compound, symmetry, method, remark, result
"a-Ga2O3-In2O3-ZnO-La2O3 (25.4 mol% In2O3, 24.6 mol% ZnO and 5.3 mol% La2O3, balance Ga2O3)", -, ML-r2SCAN+rVV10, a learned potential made the glass, formation energy -2.00 eV/atom
Tl/ZnTe(110) Schottky contact, -, ML-r²SCAN, -, areal energy density of the interface 0.18 J m⁻²
amorphous Al39Ta33Co28 oxide, -, ML-r²SCAN, a learned potential made the glass, static relative permittivity ε_r 12.9
Al4 Ga1 Ni1 Zn1 Zr5, Pmma, ML-r²SCAN, -, E_form -0.57 eV/atom